Neither calculated nor measured, every value below is a machine-learned model's estimate of what the named method would find. Some random noise has been added.

We consider Zn substituting for Si at the interface that SiGe (110) forms with NbGe₂ (CrSi2 type) (remark: an idealized interface), for which the surrogate r2SCAN segregation energy (final minus initial energy as the dopant leaves the semiconductor interior for the best interface site) is -0.7 eV.
What does surrogate HSE06 give for the association energy (neutral defects, energy released on pairing) of the gold-scandium pair (Au_{Ti}–Sc_{Ti}) in tetragonal strontium titanium oxide (I4/mcm)? 0.0 eV.
With surrogate HSE06, the pair binding energy (neutral defects, positive if bound) for the Al_i-Cl_i associate in germanium is about 0.47 eV.
For one vanadium atom in an interstitial position at the plane of contact between W and SiGe (110) (remark: an idealized interface), the interfacial segregation energy (energy at the preferred interface site, taking the semiconductor interior as zero) at the surrogate r2SCAN level of theory is about -2.5 eV.
The surrogate r2SCAN functional places the relaxed separation work for the TiN (001)/Ta₃N₅ (110) (pseudobrookite structure) stack with Si at 0.15 monolayer coverage between the layers (remark: not checked against measurements) at about 0.0 J m⁻².
Our surrogate HSE06 estimate of the binding energy (drop in energy from two distant neutral defects to one neutral pair) for an adsorbed Cu atom taken up by an empty Se lattice site in monolayer MoSe₂ is 2.5 eV.
For the relaxed adhesion energy (work per area to split the interface, minimized over which surface keeps the impurity) for the interface between K (110) and LaB₆ (111) (calcium hexaboride structure) containing 10.7 atoms of Zr per square nanometre (remark: not checked against measurements), the surrogate r2SCAN value is 0.7 J m⁻².
When NiAl (110) on Ni₂B (112) (CuAl2 structure) with a sheet density of 3.5e14 B atoms per cm² between them (remark: this method has passed no lab check, and failed one on pairs that react) is treated with surrogate r2SCAN+rVV10, the separation energy per unit area (after relaxation, impurity kept on the side that minimizes the energy) is about 3.54 J m⁻².
For the defect in diamond cubic Si made by adding one Zr atom in an interstitial position to a dopant-vacancy complex of composition Be3V, the surrogate HSE06 interstitial detachment energy (cost of moving the added interstitial far from the cluster, all species neutral) is about 2.7 eV.
The surrogate HSE06 data give the E_bind (positive = bound) for neutral defects for the v_Al-W_Al complex in corundum (Al2O3) as about 5.3 eV.
Checked the surrogate HSE06 association energy (> 0 is attractive) for neutral defects for a complex of a Bi atom occupying a La lattice site and an O vacancy defect in rhombohedral lanthanum aluminium oxide (R-3c, rhombohedral) and got 0.9 eV.
The relaxed film-substrate work of separation obtained with surrogate r2SCAN for the RuAl (110)/MgAl₂O₄ (001) (spinel structure) interface with H at a coverage of 0.15 ML (remark: not checked against measurements) is 0.4 J m⁻².
For a system consisting of the Ga (010)/VN (110) (rock salt structure) junction incorporating B impurities at 8.4e14 cm⁻² (remark: not checked against measurements), the surrogate r2SCAN work of separation is about 1.7 J m⁻².
Based on surrogate r2SCAN, the interface segregation energy (referenced to the dopant inside the semiconductor, negative if the best interface site attracts it) for interstitial Al placed at the LaSi₂-on-SiGe (110) interface (remark: an idealized interface) is estimated at -3.0 eV.
With exchange and correlation described by surrogate r2SCAN, the separation energy per unit area (after relaxation, impurity kept on the side that minimizes the energy) for an interface holding N impurities at 3.4e14 cm⁻² between Sr (111) and C-terminated WC (0001) (tungsten carbide structure) (remark: not checked against measurements) is about 3.8 J m⁻².
For the Ru_{In}–F_{i} complex in ZB indium phosphide, we find the surrogate HSE06 association energy for neutral defects (isolated defects minus complex) to be 0.6 eV.
This section concerns Al (111) in contact with V-terminated VB₂ (0001) (aluminium diboride structure) across an interface containing a sheet density of 1.1e15 H atoms per cm² (remark: this method has passed no lab check, and failed one on pairs that react), whose film-substrate work of separation (including relaxation, with the impurity remaining on the surface where it is more stable) in surrogate r2SCAN+rVV10 is 1.5 J m⁻².
